Crystal & Space group & Case & Method & Remark & Result \\
\hline
CoLiPO4 & P4/nnc & - & ML-r2SCAN+U & - & mean electron mass 24.3 electron masses \\
LuSr23Ba8O32 & P4/mmm & paired Sr-on-Lu and Lu-on-Sr antisites, charge: 0 & ML-r2SCAN meta-GGA & - & energy to exchange two nearby atoms 0.07 eV \\
amorphous Ge0.2As0.28Te0.43S0.09 & - & - & ML-r2SCAN meta-GGA & a learned potential made the glass & static dielectric constant 19.2 \\
monoclinic AlNbO4(20-1)/hexagonal SrIn2P2(0001) heterostructure & - & - & ML-r2SCAN+rVV10 with HSE06 band edges & - & valence offset (film less substrate) -3.20 eV \\
Nb0.8Zr0.2O2.4/4H-SiC insulator-semiconductor interface & - & - & ML-r2SCAN with hybrid band edges & a learned potential made the glass; this method failed a lab check & electron barrier -0.16 eV \\
NbSI3 & P6/m & - & ML-HSE06 hybrid DFT & - & electronic permittivity 5.88 \\
AgPSe3F6 & C2/m & - & ML-r2SCAN meta-GGA & without LO-TO splitting & top optical phonon 840 cm⁻¹ \\
Ta2S3 & C2/m & paired Ta-on-S and S-on-Ta antisites, charge: 0 & ML-r2SCAN+rVV10 & - & energy to exchange two nearby atoms 7.13 eV \\
Bi3Ga2In3Na12O20 & P-1 & (001) face, from the bulk band edges & ML-HSE06 hybrid DFT & - & ionization potential 4.70 eV \\
UAlBa2O6 & C2/m & - & ML-HSE06 hybrid DFT & - & electronic permittivity 4.09 \\
GaCr2NbTa3 & Imm2 & - & ML-r2SCAN meta-GGA & - & estimated band gap 0.00 eV \\
amorphous Sn0.41Zn0.23Ga0.22Hf0.14O1.66 & - & - & ML-r2SCAN meta-GGA & a learned potential made the glass & static dielectric constant 14.7 \\